Output of a DFT surrogate for real and hypothetical materials (not first-principles results)

Calculations on the xenon difluoride (101)/ferroelectric orthorhombic hafnium oxide (110) heterojunction with ML-r²SCAN+rVV10 with HSE06 band edges yield a valence offset (film less substrate) of -0.77 eV.

Calculations on I-42d CdSnAs2(110) on Fm-3m K2PbBr6(100) with ML-r²SCAN+rVV10 with HSE06 band edges yield a valence offset (film less substrate) of 1.14 eV.

With ML-r²SCAN+rVV10 with HSE06 band edges, we obtain for Fm-3m AgBr(100) on Pnma SrIn2O4(101) a valence offset (film less substrate) of 1.56 eV.

Calculations on the aluminum carbide (0001)/beryllium oxide (10-10) heterojunction with ML-r²SCAN+rVV10 with HSE06 band edges yield a valence offset (film less substrate) of 3.86 eV.

Calculations on the AlGaAs2 (100) [zincblende (110)]/BaMg2Sb2 (0001) heterojunction with ML-r²SCAN+rVV10 with HSE06 band edges yield a valence offset (film less substrate) of -0.21 eV.

Calculations on I-42d CuAlSe2(103) on Aem2 Bi2TeO5(100) with ML-r²SCAN+rVV10 with HSE06 band edges yield a valence offset (film less substrate) of 1.64 eV.

Calculations on the calcium manganite (010)/copper tantalum selenide (110) heterojunction with ML-r²SCAN+rVV10 with HSE06 band edges yield a valence offset (film less substrate) of -1.45 eV.

Calculations on the lutetium niobate (010)/molybdenum diselenide (0001) heterojunction with ML-r²SCAN+rVV10 with HSE06 band edges yield a valence offset (film less substrate) of -3.15 eV.

Calculations on Pm-3m TlBr(110) on P63/m Si3N4(10-10) with ML-r²SCAN+rVV10 with HSE06 band edges yield a valence offset (film less substrate) of 0.37 eV.

With ML-r²SCAN+rVV10 with HSE06 band edges, we obtain for the LiC (112)/BST50 (100) [perovskite (110)] heterojunction a valence offset (film less substrate) of 0.16 eV.

With ML-r²SCAN+rVV10 with HSE06 band edges, we obtain for the gallium(II) sulfide (0001)/cubic carbon (100) heterojunction a valence offset (film less substrate) of 0.38 eV.

With ML-r²SCAN+rVV10 with HSE06 band edges, we obtain for P-4m2 HgCdTe2(001) [zincblende (100)] on P-3m1 Mg3Nb6O11(11-20) a valence offset (film less substrate) of -0.41 eV.